Estimated by a model fitted to DFT

crystal & space group & system & theory & remark & result \\
\hline
α-quartz silicon dioxide & - & B$_{Si}$-Hf$_{Si}$ complex & surrogate HSE06 & - & pairing energy (positive means attraction) for E$_{F}$ at the CBM 0.3 eV \\
zircon-type ZrSiO$_{4}$ & - & K$_{Si}$-P$_{O}$ complex & ML-estimated HSE06 & - & pairing energy (positive means attraction) for K$_{Si}^{-}$ + P$_{O}^{3+}$ ⇌ (K$_{Si}$-P$_{O}$)$^{2+}$ 6.11 eV \\
β-gallia & C2/m & Se$_{O}$-V$_{O}$ complex & ML-estimated HSE06 & - & pairing energy (positive means attraction) for E$_{F}$ at the CBM 0.35 eV \\
rutile titania & P4$_{2}$/mnm & C$_{O}$-S$_{O}$ complex & ML-HSE06 & shallow levels aren't counted & (0/2-) defect level above the top of the valence band 2.93 eV \\
LiTaO3 & R3c & Se migration by the vacancy mechanism, rhombohedral, on O's site, paired with a vacancy of O, charge +2 & surrogate r2SCAN & - & migration barrier 2.43 eV \\
C & Fd-3m & Sn on C's site next to interstitial Li & ML-predicted HSE06 & - & pairing energy (positive means attraction) for neutral pair from neutral constituents 1.37 eV \\
wurtzite gallium(III) nitride & - & In$_{Ga}$-V$_{Ga}$ complex & estimated HSE06 & shallow levels aren't counted & (-/2-) defect level below the bottom of the conduction band 1.35 eV \\
zincblende zinc telluride & F$\bar{4}$3m & vacancy-assisted diffusion of substitutional I on Te sites, 3+ charge state & estimated r2SCAN & - & migration barrier 1.58 eV \\
α-aluminium oxide & - & Mg$_{Al}$-P$_{Al}$ complex & ML-estimated HSE06 & - & pairing energy (positive means attraction) for Mg$_{Al}^{-}$ + P$_{Al}^{2-}$ ⇌ (Mg$_{Al}$-P$_{Al}$)$^{3-}$ -0.48 eV \\
monoclinic zirconium oxide & P2$_{1}$/c & Au$_{i}$ migration, 1+ charge state & ML-estimated r2SCAN & - & migration barrier 2.4 eV \\
wurtzite zinc(II) oxide & P6$_{3}$mc & V$_{O}$-Zn$_{i}$ complex & ML-predicted HSE06 & - & pairing energy (positive means attraction) for V$_{O}^{2+}$ + Zn$_{i}^{2+}$ ⇌ (V$_{O}$-Zn$_{i}$)$^{4+}$ -1.57 eV \\
sphalerite-type cadmium telluride & - & W$_{Cd}$-Cu$_{i}$ complex & ML-estimated HSE06 & shallow levels aren't counted & (2+/+) defect level above the top of the valence band 0.6 eV \\